Surrogate-model predictions for known or invented materials.

formula  method  remark  static relative permittivity
amorphous Sn<sub>0.77</sub>Al<sub>0.23</sub>O<sub>0.75</sub>N<sub>0.75</sub>  ML-r²SCAN  a learned potential made the glass  19.2